Within ML-r2SCAN+rVV10, P4/nmm LaSF(001) on Pnma SrGd2O4(001) (remark: this method failed a lab check) is found to have an interface separation energy of 1.05 J m-2.